cubic Mg3NF3(100) grown on cubic Ge(100), coincidence cell 4 | ML-r2SCAN+rVV10 with HSE06 band edges | valence-band offset (film minus the substrate) -3.49 eV
β-Al1.25In0.25Ga0.5O3–β-AlGa0.5In0.5O3 heterointerface, (010) orientation, at the in-plane lattice constant of β-Ga2O3 | an ML model of a dielectric-dependent hybrid + spin-orbit coupling (remark: this method failed a lab check) | valence-band offset (first layer minus the second layer) -0.09 eV
Ba4ThNi3As6 [Cm] | ML-r2SCAN meta-GGA | Drude plasma frequency calculated with r2SCAN 1.84 eV
single-layer InSe in contact with VTe2 | ML-r2SCAN+rVV10 | unrelaxed work of separation W_sep 0.25 J/m^2